Estimated by a model fitted to DFT

When Re(10-10)/Ti3Al(10-10) is calculated with surrogate r2SCAN+rVV10, the W_sep is 6 J/m2.
When Pm-3m SrHg(100) on Fm-3m CdO(100) is calculated with surrogate r2SCAN+rVV10 (remark: this method failed a lab check: work of separation), the W_sep is 1.44 J/m2.
We ran surrogate r2SCAN+rVV10 on Pbam Ru5Si3(100) on R-3m NaInSe2(10-14) (remark: this method failed a lab check: work of separation) and found that its W_sep is 1.69 J/m2.
When YIr2(100)/ThTe(110) is calculated with surrogate r2SCAN+rVV10, the W_sep is 3.1 J/m2.
When Pm-3m YB6(110) on R-3m Ba2NF(10-14) is calculated with surrogate r2SCAN+rVV10 (remark: this method failed a lab check: work of separation), the W_sep is 2.5 J/m2.
We ran surrogate r2SCAN+rVV10 on ZrSiS(001)/HfSi(210) and found that its W_sep is 1.44 J/m2.
We ran surrogate r2SCAN+rVV10 on TaN(11-20) [P-6m2]/AlAsO4(01-12) (remark: this method failed a lab check: work of separation) and found that its W_sep is 2.5 J/m2.
We ran surrogate r2SCAN+rVV10 on Ca(001) on ZrO2(100) (polar orthorhombic hafnia structure) (remark: this method failed a lab check: a work of adhesion's change between two substrates) and found that its W_sep is 1.51 J/m2.
We ran surrogate r2SCAN+rVV10 on TbAs(100)/FeAl3Si2(001) and found that its W_sep is 1.92 J/m2.
When Nb3B2(110)/ferroelectric orthorhombic ZrO2(110) is calculated with surrogate r2SCAN+rVV10 (remark: this method failed a lab check: work of separation), the W_sep is 2.29 J/m2.
We ran surrogate r2SCAN+rVV10 on I41md TaAs(001) on P4/mcc TaTe4(100) and found that its W_sep is 2.2 J/m2.
When RuAl(111)/TbAsO4(100) is calculated with surrogate r2SCAN+rVV10 (remark: this method failed a lab check: work of separation), the W_sep is 1.38 J/m2.
We ran surrogate r2SCAN+rVV10 on P63/mmc Er(10-10) on Fd-3m SrPd2(100) and found that its W_sep is 2.95 J/m2.
We ran surrogate r2SCAN+rVV10 on P41212 Ti5Si4(001) on I41/amd Mo2N(001) and found that its W_sep is 3.76 J/m2.
We ran surrogate r2SCAN+rVV10 on AlB2-type YSi2(11-20)/HfB2(0001) and found that its W_sep is 3.47 J/m2.
We ran surrogate r2SCAN+rVV10 on MgS(100)/BeTe(110) and found that its W_sep is 0.22 J/m2.
We ran surrogate r2SCAN+rVV10 on BiI3(01-12)/RbAgO(110) and found that its W_sep is 0.34 J/m2.
We ran surrogate r2SCAN+rVV10 on Pb(001) on top of Si2N2O(010) (remark: this method failed its lab check) and found that its W_sep is 0.8 J/m2.
We ran surrogate r2SCAN+rVV10 on P4/mmm MnIr(112) on P42/mnm MgF2(100) (remark: this method failed a lab check: work of separation) and found that its W_sep is 0.61 J/m2.
When AlTaO4(010)/Ca2Ge(001) is calculated with surrogate r2SCAN+rVV10, the W_sep is 1.31 J/m2.
When I4/mmm NbGa3(101) on I-42d CuInTe2(110) is calculated with surrogate r2SCAN+rVV10 (remark: this method failed a lab check: work of separation), the W_sep is 1.44 J/m2.
We ran surrogate r2SCAN+rVV10 on P42/mnm TaO2(100) on Pm-3n Mo3Ga(110) and found that its W_sep is 2.4 J/m2.
We ran surrogate r2SCAN+rVV10 on Pm-3m TmAu(111) on I-4 Ni3P(110) and found that its W_sep is 2.77 J/m2.
We ran surrogate r2SCAN+rVV10 on ZnTe(110)/LaLuO3(001) and found that its W_sep is 1.18 J/m2.
When TbMg(111)/Ti6O(10-10) is calculated with surrogate r2SCAN+rVV10, the W_sep is 2.96 J/m2.
We ran surrogate r2SCAN+rVV10 on Cr(110) on top of YTaO4(010) (remark: this method failed a lab check: a work of adhesion's change between two substrates) and found that its W_sep is 1.48 J/m2.
When IrO2(100)/Nb3Se4(10-10) is calculated with surrogate r2SCAN+rVV10, the W_sep is 2.11 J/m2.
We ran surrogate r2SCAN+rVV10 on Rh2P(111)/ZrTe(11-20) and found that its W_sep is 2.28 J/m2.
We ran surrogate r2SCAN+rVV10 on CoB(001)/AlInN2(100) [wurtzite (11-20)] (remark: this method failed a lab check: work of separation) and found that its W_sep is 2.74 J/m2.
When Li(110)/MnPd(101) is calculated with surrogate r2SCAN+rVV10, the W_sep is 2.35 J/m2.
When Ta3B2(100)/HoTl(110) is calculated with surrogate r2SCAN+rVV10, the W_sep is 3.11 J/m2.
We ran surrogate r2SCAN+rVV10 on InF3(10-11)/GeAsSe(001) and found that its W_sep is 0.33 J/m2.